According to ML-r2SCAN with HSE06 band edges, an At atom occupying an O lattice site (At_{O}) in hafnium tin oxide HfSnO4 (Cmmm, No. 65) (under the most favorable growth conditions for the defect) (remark: further charges may be stable) has a defect formation energy E^f for a mid-gap Fermi level of 3.6 eV.
At the ML-GW (G₀W₀@r2SCAN) level, Sb6C3Br2Cl4O6 (C2/c, No. 15) shows a predicted band gap E_g of 4.5 eV.
At the ML-r2SCAN level, Ti3Au in contact with Ge(111) shows an interface energy E_int of 0.0 J/m².
At the ML-r2SCAN+rVV10 level, amorphous Sb40Y15Se45 (remark: a learned potential made the glass) shows an energy of formation from the elements of -0.6 eV per atom.
According to ML-r2SCAN, Cs2OsNiH6 (P-3m1) has a hole effective mass m_p* of 10 mₑ.
At the ML-HSE06 level, C12H16FeN6O2S2 (P-1, No. 2) shows a predicted band gap E_g of 2.6 eV.
At the ML-r2SCAN level, the Ca-Y-Ir-Pd compound CaYIrPd (F-43m, No. 216) shows a plasma frequency of 3.6 eV.
According to ML-r2SCAN+rVV10, ML BiOCl/Pd(100) has an unrelaxed work of separation W_sep of 0.8 J/m².
According to ML-r2SCAN+rVV10 with HSE06 band edges, ML WSi2N4/Sn(101) (remark: this method failed a lab check) has an n-type SBH of 1.1 eV.
According to ML-r2SCAN+U, Sr2Sc(CO3)F5 (P2_1/c, No. 14) has an E_form of -3.5 eV per atom.
At the ML-r2SCAN+rVV10 level, Ag2B2Te3Se (C2, No. 5) shows a hole effective mass m_p* of 0.5 mₑ.
At the ML-r2SCAN with HSE06 band edges level, a F atom occupying an O lattice site (F_{O}) in gallium tantalum oxide GaTaO4 (P2/c, No. 13) (remark: further charges may be stable) shows a charge-state transition level (0/+1) referenced to the VBM of 4.5 eV.